Estimates for ideal, clean interfaces

ML-predicted r2SCAN+rVV10 predicts that In(101) on AlF3(11−20) (rhombohedral trifluoride structure) (remark: this method failed a lab check: a work of adhesion's change between two substrates) has an ideal work of separation (W_sep) of 0.24 J/m^2.